formula & space group & theory & remark & highest Γ-point phonon frequency [cm⁻¹] \\
\hline
trigonal ZrSi$_{3}$TePbSe$_{6}$ & P312 & ML-r²SCAN+rVV10 & without LO-TO splitting & 519 \\
P4N4Br8 & P-1 & ML-r2SCAN & without LO-TO splitting & 1183 \\
orthorhombic Bi$_{3}$Ni & Pnma & ML-r²SCAN+rVV10 & without LO-TO splitting & 202 \\
tetragonal Ni$_{6}$Fe$_{2}$V$_{6}$Sr$_{2}$O$_{23}$ & I$\bar{4}$m2 & ML-r²SCAN+U & without LO-TO splitting & 858 \\
trigonal Ta$_{2}$MgCd$_{3}$O$_{9}$ & P$\bar{3}$m1 & ML-r²SCAN+U & without LO-TO splitting & 852 \\
tetragonal HfSrP$_{2}$ & I$\bar{4}$2d & ML-HSEsol & without LO-TO splitting & 389 \\
trigonal EuLi$_{2}$SiO$_{4}$ & P3$_{1}$21 & ML-PBEsol+U & without LO-TO splitting & 926 \\
triclinic AgYTeSe & P$\bar{1}$ & ML-r2SCAN & without LO-TO splitting & 185 \\
triclinic ordered Na$_{4}$TiCu$_{2}$Sn$_{0.6}$Ge$_{0.4}$O$_{8}$ & P$\bar{1}$ & ML-r²SCAN+U & without LO-TO splitting & 740 \\
cubic calcium scandium germanate & Ia$\bar{3}$d & ML-r2SCAN & without LO-TO splitting & 822 \\
Tl2SrO4 & P21/m & ML-r²SCANh & without LO-TO splitting & 534 \\
rhombohedral AsSeBr & R3m & ML-HSE06+D3 & without LO-TO splitting & 276 \\